Estimates, from a fitted model

For each compound: ML-estimated band-gap energy [eV]; ML-estimated room-temperature thermal conductivity [W/(m K)]; ML-estimated Young's modulus E [GPa]; ML-estimated highest phonon frequency [THz]
SrLa4Pt4O15 = 1.7 2.67 165 19.9
NaAs0.5P0.5S2 = 2.6 1.11 26.8 16.0
CuGe0.84Si0.16S2 (I-42d) = 2.0 2.10 86 14.1
Mn0.99BiPRu0.01O5 = 3.0 1.72 95 33.0
P0.96Rh0.04 = 0.9 10.5 80 15.8
Tb4GaBiS9 = 2.0 0.81 82 11.5
Sr0.97Ba0.03Fe2As2 = 0.30 2.59 88 7.93
MgCdSi2As4 (I-4) = 1.8 4.63 82 12.1
GaSbTe0.3 = 0.65 3.23 72 6.93
AlS1.9Se0.1NCl4 = 3.2 1.36 11.5 34.4
Al1.5CaIn0.5Se4 = 3.1 0.94 49.1 11.9
LaMg2VO6 = 3.2 3.28 149 25.9
Sn3P4 (Fd-3m) = 0.8 4.95 85 10.4
ordered Zn0.125Hg0.875S = 1.3 0.76 43.7 10.1
Co1.2Sm0.8O3 = 1.3 5.4 221 20.6
SrIr4In2Sn4 = 0.16 2.47 146 7.33